In NdCl3Rb12O6, ML-estimated refraction index is 1.69.